Rough figures, taken from calculations and perturbed at random.

We consider Zr on Hf's site next to a vacancy of Hf in HfO2 (Pca21) (remark: Zr_Hf–v_Hf(0) has rearranged away from the named sites; the host may rearrange around Zr_Hf–v_Hf(0); Zr_Hf–v_Hf can rearrange into a lower defect; v_Hf(0) can rearrange into a lower defect; the host may rearrange around v_Hf(0); v_Hf can rearrange into a lower defect), for which the approximate r²SCAN complex binding energy for $\mathrm{Zr_{Hf}}$ (q = 0) + $\mathrm{v_{Hf}}$ (q = 0) -> ($\mathrm{Zr_{Hf}}$-$\mathrm{v_{Hf}}$) (q = 0) (positive = bound) is -0.07 eV.
For Hf on Zr's site next to N on O's site in monoclinic ZrO2 (P21/c), the complex binding energy for $\mathrm{Hf_{Zr}}$ (q = 0) + $\mathrm{N_{O}}$ (q = +2) -> ($\mathrm{Hf_{Zr}}$-$\mathrm{N_{O}}$) (q = +2) (positive = bound) expected from approximate HSE is -0.04 eV.
The predicted complex binding energy for $\mathrm{Ge_{Si}}$ (q = 0) + $\mathrm{Li_{i}}$ (q = +1) -> ($\mathrm{Ge_{Si}}$-$\mathrm{Li_{i}}$) (q = +1) (positive = bound) for the Li interstitial paired with a Ge substitutional on Si ($\mathrm{Li_{i}}$–$\mathrm{Ge_{Si}}$) in low quartz (SiO$_2$), using approximate r²SCAN, is about 0.00 eV.
For a S substitutional on O paired with a Fe substitutional on Ga (SO–FeGa) in monoclinic Ga$_2$O$_3$ (remark: Fe_Ga–S_O(+6) may not be converged; the host may rearrange around Fe_Ga–S_O(+6); S_O(+4) may not be converged; the host may rearrange around S_O(+4)), the complex binding energy for Fermi level at the host's own trapped hole's level (positive = bound) expected from approximate HSE is 0.71 eV.
Here the complex binding energy for $\mathrm{Ge_{Al}}$ (q = -1) + $\mathrm{Ge_{Al}}$ (q = +1) -> ($\mathrm{Ge_{Al}}$-$\mathrm{Ge_{Al}}$) (q = 0) (positive = bound) for a Ge substitutional on Al paired with a Ge substitutional on Al (GeAl–GeAl) in corundum (Al$_2$O$_3$) is given by approximate PBE0 as about 0.4 eV.
As for a Ga substitutional on Cd paired with a Ga substitutional on Cd (GaCd–GaCd) in CdTe, the complex binding energy for E$_F$ = E$_v$ + E$_g$/2 (positive = bound) with approximate HSE comes out at about -0.19 eV.
The complex binding energy for E$_F$ = E$_v$ + E$_g$/2 (positive = bound) obtained with approximate HSE for a Ga substitutional on Zr paired with a Cl substitutional on O (GaZr–ClO) in monoclinic ZrO$_2$ (P2$_1$/c) is 1.24 eV.
Q: What is the approximate PBE0 complex binding energy for $\mathrm{Li_{Zn}}$ (q = -1) + $\mathrm{S_{O}}$ (q = +2) -> ($\mathrm{Li_{Zn}}$-$\mathrm{S_{O}}$) (q = +1) (positive = bound) for a S substitutional on O paired with a Li substitutional on Zn (SO–LiZn) in ZnO (remark: Li_Zn probably holds its hole too weakly here; the host may rearrange around S_O(+2))? A: about 1.8 eV.
The entry for a Hf substitutional on La paired with a Hf substitutional on La (HfLa–HfLa) in hexagonal La$_2$O$_3$ records the approximate HSE complex binding energy for $\mathrm{Hf_{La}}$ (q = -1) + $\mathrm{Hf_{La}}$ (q = -1) -> ($\mathrm{Hf_{La}}$-$\mathrm{Hf_{La}}$) (q = -2) (positive = bound) as about 0.48 eV.
As for Mg on Ti's site next to Mg on Ti's site in anatase TiO2 (I41/amd) (remark: the host may rearrange around Mg_Ti–Mg_Ti(-1)), the complex binding energy for $\mathrm{Mg_{Ti}}$ (q = -1) + $\mathrm{Mg_{Ti}}$ (q = 0) -> ($\mathrm{Mg_{Ti}}$-$\mathrm{Mg_{Ti}}$) (q = -1) (positive = bound) with approximate r²SCAN comes out at about 1.64 eV.
The approximate PBE0 data give the complex binding energy for $\mathrm{Al_{Sc}}$ (q = 0) + $\mathrm{F_{O}}$ (q = 0) -> ($\mathrm{Al_{Sc}}$-$\mathrm{F_{O}}$) (q = 0) (positive = bound) for a F substitutional on O paired with an Al substitutional on Sc (FO–AlSc) in cubic Sc$_2$O$_3$ (Ia-3) as about 0.21 eV.
In this work, the complex binding energy for $\mathrm{Te_{As}}$ (q = +1) + $\mathrm{H_{i}}$ (q = -1) -> ($\mathrm{Te_{As}}$-$\mathrm{H_{i}}$) (q = 0) (positive = bound) for the H interstitial paired with a Te substitutional on As ($\mathrm{H_{i}}$–$\mathrm{Te_{As}}$) in AlAs at the approximate r²SCAN level is about 1.25 eV.
Approximate r²SCAN complex binding energy for $\mathrm{v_{Si}}$ (q = -2) + $\mathrm{F_{i}}$ (q = -1) -> ($\mathrm{v_{Si}}$-$\mathrm{F_{i}}$) (q = -3) (positive = bound) for a vacancy of Si next to interstitial F in 4H-SiC (P63mc) (remark: v_Si–F_i can rearrange into a lower defect; v_Si can rearrange into a lower defect): about 1.7 eV.
Here the complex binding energy for $\mathrm{Mg_{Si}}$ (q = 0) + $\mathrm{K_{i}}$ (q = +1) -> ($\mathrm{Mg_{Si}}$-$\mathrm{K_{i}}$) (q = +1) (positive = bound) for the K interstitial paired with a Mg substitutional on Si ($\mathrm{K_{i}}$–$\mathrm{Mg_{Si}}$) in α-quartz SiO$_2$ (P3$_2$21) (remark: the host may rearrange around Mg_Si–K_i(+1); Mg_Si–K_i(+1) may not be converged; the host may rearrange around Mg_Si(0)) is given by approximate PBE0 as about 1.8 eV.
Density functional theory with approximate HSE puts the complex binding energy for $\mathrm{Sc_{Ga}}$ (q = 0) + $\mathrm{v_{Ga}}$ (q = -2) -> ($\mathrm{Sc_{Ga}}$-$\mathrm{v_{Ga}}$) (q = -2) (positive = bound) for Sc on Ga's site next to a vacancy of Ga in wurtzite GaN (P63mc) (remark: Sc_Ga–v_Ga can rearrange into a lower defect) at 0.19 eV.
The approximate HSE functional places the complex binding energy for $\mathrm{v_{Al}}$ (q = -3) + $\mathrm{v_{O}}$ (q = +1) -> ($\mathrm{v_{Al}}$-$\mathrm{v_{O}}$) (q = -2) (positive = bound) for an oxygen–aluminum divacancy (VO–VAl) in α-Al$_2$O$_3$ (remark: v_Al can rearrange into a lower defect) at about 1.2 eV.
For the complex binding energy for $\mathrm{C_{O}}$ (q = 0) + $\mathrm{Hf_{Al}}$ (q = +1) -> ($\mathrm{C_{O}}$-$\mathrm{Hf_{Al}}$) (q = +1) (positive = bound) of a Hf substitutional on Al paired with a C substitutional on O (HfAl–CO) in alpha-Al$_2$O$_3$ (R-3c), approximate PBE0 yields about 0.19 eV.
Note on S on O's site next to W on Hf's site in monoclinic HfO2 (P21/c) (remark: a level of S_O–W_Hf may be missing): complex binding energy for $\mathrm{S_{O}}$ (q = 0) + $\mathrm{W_{Hf}}$ (q = -1) -> ($\mathrm{S_{O}}$-$\mathrm{W_{Hf}}$) (q = -1) (positive = bound) with approximate HSE is about 1.11 eV.
